{"formula": "tetragonal K₂ZnF₄ (potassium tetrafluorozincate)", "sg": "I4/mmm", "xc": "ML-r2SCAN+U", "electron effective mass m* [m₀]": 0.53}
{"formula": "Rb2GeMo3O12", "sg": "C2", "xc": "ML-DFT (r2SCAN)", "electron effective mass m* [m₀]": 7.8}
{"formula": "trigonal Zr₃O₂N₂I₂", "sg": "P-3m1", "xc": "ML-r2SCAN+rVV10", "electron effective mass m* [m₀]": 0.85}
{"formula": "monoclinic C₃HF₆CaO₄Po₂", "sg": "C2/c", "xc": "ML-r2SCAN+rVV10", "electron effective mass m* [m₀]": 3.8}
{"formula": "triclinic LiAc(SO₄)₂", "sg": "P-1", "xc": "ML-DFT (r2SCAN)", "electron effective mass m* [m₀]": 0.58}
{"formula": "Na3LiPu2Zn2Te8", "sg": "P-1", "xc": "ML-r2SCAN+rVV10", "electron effective mass m* [m₀]": 10.1}
{"formula": "monoclinic ScInTe₃", "sg": "C2/m", "xc": "ML-r2SCAN+rVV10", "electron effective mass m* [m₀]": 0.54}
{"formula": "orthorhombic BaLaPO", "sg": "Pmc2₁", "xc": "ML-r2SCAN+rVV10", "electron effective mass m* [m₀]": 0.48}